According to ML-HSE06 on a learned potential's paths, migration of the germanium vacancy in ZnGe2As12Se21 [I-43m] (ion charge: 2, path: the easiest) has a migration barrier E_m of 1.51 eV.

According to ML-HSE06, Sr2Ca2CeH2Cl9 [P21/m] has a predicted energy gap of 4.42 eV.

At the ML-r2SCAN level, Sc4Mg3Co2 [P2/m] shows a ΔE_f of -0.10 eV/atom.

According to ML-r2SCAN, CaTa on amorphous Al2O3 (remark: a learned potential made the glass; this method failed a lab check) has a WF_eff of 3.26 eV.

At the ML-r2SCAN level, amorphous SiO2/HfO2 with an oxide layer of 50% Be and 50% Pr (remark: a learned potential made the glass; this method failed a lab check; the HfO2 is largely crystalline) shows a change in threshold voltage of -0.331 V.

At the ML-r²SCAN+rVV10 level, Cs3SbSe4 [P6/mmm] shows a bulk elastic modulus of 14.5 GPa.

At the ML-r2SCAN level, Cu3P3PtPb3 [Cmcm] shows a bulk elastic modulus of 78 GPa.

At the ML-r2SCAN level, Hf7VO16 [I-4] shows an effective mass (holes) of 14.8 m_e.

According to ML-r²SCAN+rVV10 with HSE06 band edges, N on Se's site in SbAs3Se6 [P21/m] (remark: further charges may be stable) has an ε(0/−1) − E_v of 0.00 eV.

At the ML-HSE06 level, an aluminum dopant on a germanium site in K3Ge(OH)S3·H2O [P-1] (remark: further charges may be stable) shows an ε(0/−1) − E_v of 1.17 eV.

At the ML-r²SCAN+rVV10 level, Ti2GaC(0001)/CaAs4(101) [P4_12_12] (remark: this method failed a lab check) shows an ideal work of separation (W_sep) of 3.27 J/m2.

At the ML-r2SCAN level, GeRhGa [Pnma] shows a bulk elastic modulus of 137 GPa.

According to an ML model of a learned potential, Ge13As18Te33Se36 glass (at.%) has a ρ of 4.70 g/cm^3.

At the ML-r2SCAN level, PrMn2O3 [Cmcm] shows a ΔE_f of -2.40 eV/atom.

At the ML-r2SCAN level, TlAgSO4 [P6_3] shows a modulus of rigidity of 9.0 GPa.

According to ML-r²SCAN+rVV10, Ti(0001) on B-ended Ta2B(001) (CuAl2 structure) (remark: this method failed a lab check) has a separation work of 5.36 J/m2.

At the ML-r²SCAN+rVV10 level, the PdTe2/monolayer MoSi2N4 contact shows an ideal work of separation (unrelaxed) of 0.27 J/m2.

According to ML-r²SCAN+rVV10, BeSe [I432] has a predicted energy gap of 3.34 eV.

At the ML-r²SCAN+rVV10 level, the (110) facet of Rb2LaTe5 [I4/mcm] (from the bulk band edges) shows a valence band maximum below the vacuum level of 3.50 eV.

According to ML-HSE06, the (101) facet of RbAuH2 [I4/mcm] (from the bulk band edges) has a valence band maximum below the vacuum level of 4.44 eV.

At the ML-HSE06 level, Ba6Ca3MnZn6F32 [I-4] shows a predicted energy gap of 5.44 eV.

At the ML-r²SCAN+D4 level, Bi2OS2 [P-1] shows a modulus of rigidity of 17.2 GPa.

At the ML-r²SCAN+U level, Sr3Gd6YCrPb3O18 [R-3] (temp. 300 K) shows a monoisotopic lattice thermal conductivity of 2.31 W/(m·K).

According to ML-r²SCAN+U, GaHfV2O6 [R3] has an effective mass (holes) of 9.7 m_e.

At the ML-r²SCAN+rVV10 with HSE06 band edges level, the AlAs(110)/Ca3VN3(100) heterojunction shows a valence band offset (AlAs relative to Ca3VN3) of -0.65 eV.

According to ML-r2SCAN, crystalline AlHfC2/a-HfO2 (remark: a learned potential made the glass; this method failed a lab check) has a WF_eff of 3.64 eV.

According to ML-r²SCAN+U, MgRh2O4 [I4_1/amd] (temp. 300 K) has a monoisotopic lattice thermal conductivity of 46 W/(m·K).

At the ML model of a dielectric-dependent hybrid + spin-orbit coupling level, AgNbO3/AgNbO3 on SrZr0.25Ti0.75O3(001) (remark: this method failed a lab check) shows a conduction band offset (second layer relative to the first layer) of 0.00 eV.

According to ML-HSE06 + spin-orbit coupling, the junction between GaSb0.6875P0.3125 and InP on Si0.5Ge0.5(001) (remark: this method failed a lab check) has a conduction band offset (InP relative to GaP0.3125Sb0.6875) of -0.32 eV.

At the ML-r2SCAN level, a dilute W dopant in fcc Zn shows an E_sol relative to the pure solute element of 2.27 eV.

According to ML-r²SCAN+rVV10, ZnPtS2 [Pnnm] has a bulk elastic modulus of 89 GPa.

According to ML-r²SCAN+rVV10, RaGa9Se15 [P-42_1m] has a predicted energy gap of 0.35 eV.